Estimates from a network trained on simulations for materials that may not exist.

According to ML-DFT-r2SCAN, RbNpBiO6 (Imma, No. 74) has an electron effective mass of 1.42 m_e.